Surrogate-model predictions

cubic Na$_2$O(110) with a cubic HfMo$_2$(110) overlayer was studied in ML-predicted r2SCAN+rVV10 (remark: this method failed a lab check: work of separation), where its interfacial work of separation equals 2.28 J/m².
cubic ScRh$_3$(100) with a cubic ScAl$_3$(100) overlayer was studied in ML-predicted r2SCAN+rVV10, where its interfacial work of separation equals 6.45 J/m².
Within ML-predicted r2SCAN+rVV10, orthorhombic BiCuS$_2$(001) with a cubic BaO(100) overlayer is found to have an interfacial work of separation of 0.64 J/m².
Within ML-predicted r2SCAN+rVV10, cubic BaF$_2$(111) with a rhombohedral Bi$_2$Se$_3$(0001) overlayer is found to have an interfacial work of separation of 0.34 J/m².
Within ML-predicted r2SCAN+rVV10, cubic Cs$_2$TeCl$_6$(111) with a cubic ScS(100) overlayer (remark: this method failed a lab check: work of separation) is found to have an interfacial work of separation of 0.97 J/m².
Within ML-predicted r2SCAN+rVV10, orthorhombic BaPd(010) with a cubic Cr(110) overlayer is found to have an interfacial work of separation of 1.82 J/m².
Within ML-predicted r2SCAN+rVV10, Ta(110) on Mo2C(110) (ζ-Fe2N structure) (remark: this method has passed no lab check, and failed one on pairs that react) is found to have an interfacial work of separation of 4.7 J/m².
Within ML-predicted r2SCAN+rVV10, P63/mmc Ti2InN(0001) on P63mc CdBr2(0001) [4H polytype] (remark: this method failed a lab check: work of separation) is found to have an interfacial work of separation of 1.79 J/m².
Within ML-predicted r2SCAN+rVV10, orthorhombic NaMgF$_3$(010) with an orthorhombic PtGe$_2$(110) overlayer (remark: this method failed a lab check: work of separation) is found to have an interfacial work of separation of 0.28 J/m².
C2 Ni5Ge3(100) on Cmcm BaZnOS(110) was studied in ML-predicted r2SCAN+rVV10 (remark: this method failed a lab check: work of separation), where its interfacial work of separation equals 1.83 J/m².
Within ML-predicted r2SCAN+rVV10, cubic YN(100) with a hexagonal Ti(0001) overlayer (remark: this method failed a lab check: work of separation) is found to have an interfacial work of separation of 2.6 J/m².
orthorhombic AlGaN$_2$(010) [wurtzite (10-10)] with a cubic LaZn(110) overlayer was studied in ML-predicted r2SCAN+rVV10 (remark: this method failed a lab check: work of separation), where its interfacial work of separation equals 2.78 J/m².
tetragonal TaP(103) with a cubic Au(111) overlayer was studied in ML-predicted r2SCAN+rVV10, where its interfacial work of separation equals 1.97 J/m².
trigonal BaMg$_2$P$_2$(10$\bar{1}$1) with a hexagonal SrCuAs(10$\bar{1}$0) overlayer was studied in ML-predicted r2SCAN+rVV10, where its interfacial work of separation equals 0.91 J/m².
Within ML-predicted r2SCAN+rVV10, rhombohedral As(0001) with a tetragonal WSi$_2$(101) overlayer is found to have an interfacial work of separation of 1.06 J/m².
Within ML-predicted r2SCAN+rVV10, cubic Ti$_2$C(100) with a cubic FeRh(100) overlayer is found to have an interfacial work of separation of 4.28 J/m².